At the ML-r2SCAN with HSE06 band edges level, Na on Sr's site in K2SrP4O12 [I-4] (remark: further charges may be stable) shows a trap level Et − Ev (-/0) of 2.0 eV.

According to ML-HSE06, B on Sb's site in SbI3 [R-3] (remark: further charges may be stable) has a trap level Et − Ev (-/0) of 2.1 eV.

According to ML-DD-RSH-CAM, the point defect C_Sb in cubic ordered AlSb0.125As0.875 [F-43m] (remark: further charges may be stable) has a trap level Et − Ev (-/0) of 0.1 eV.

According to ML-HSE06, the point defect v_B in monoclinic Ba2B4Se13 [P21/c] (remark: further charges may be stable) has a trap level Et − Ev (-/0) of 0.9 eV.

At the ML-DD-RSH-CAM level, the point defect F_O in tetragonal BaLa2PdO5 [P4/mbm] (remark: further charges may be stable) shows a trap level Et − Ev (-/0) of 4.1 eV.

At the ML-r2SCAN with HSE06 band edges level, the point defect C_N in tetragonal Ca2ZnN2 [I4/mmm] (remark: further charges may be stable) shows a trap level Et − Ev (-/0) of 0.9 eV.

According to ML-r2SCAN with HSE06 band edges, N on O's site in YSc3O6 [P21/m] (remark: further charges may be stable) has a trap level Et − Ev (-/0) of 1.8 eV.

At the ML-HSE06 level, the point defect Mg_In in cubic ordered In0.875Al0.125As [F-43m] (remark: further charges may be stable) shows a trap level Et − Ev (-/0) of 0.0 eV.

At the ML-r2SCAN with HSE06 band edges level, the point defect C_N in monoclinic BaMg3TiN4 [Cm] (remark: further charges may be stable) shows a trap level Et − Ev (-/0) of 1.2 eV.

At the ML-r2SCAN+rVV10 with HSE06 band edges level, Sn-site Ho in SnCdP2 [I-42d, No. 122] (remark: further charges may be stable; 4f levels left out) shows a trap level Et − Ev (-/0) of 0.0 eV.

At the ML-HSE06 level, C on As's site in As2Te3 [C2/m] (remark: further charges may be stable) shows a trap level Et − Ev (-/0) of 0.1 eV.

At the ML-HSE06 level, Nb on Hf's site in HfSnO4 [Cmmm] (remark: further charges may be stable) shows a trap level Et − Ev (-/0) of 4.2 eV.

At the ML-HSE06 level, the point defect Y_S in orthorhombic WSeS [Pnma] (remark: further charges may be stable) shows a trap level Et − Ev (-/0) of 0.9 eV.

At the ML-r2SCAN with HSE06 band edges level, the point defect Nd_Zr in monoclinic Ca3ZrHf2O9 [P21/c] (remark: further charges may be stable; 4f levels left out) shows a trap level Et − Ev (-/0) of 1.1 eV.

According to ML-HSE06, the point defect As_Se in orthorhombic K2Pd3Se4 [Fddd] (remark: further charges may be stable) has a trap level Et − Ev (-/0) of 0.7 eV.

According to ML-DD-RSH-CAM, a substitutional iron impurity at the dysprosium site in Dy₂OS₂ [P2₁/c, #14] (remark: further charges may be stable; 4f levels left out) has a trap level Et − Ev (-/0) of 1.2 eV.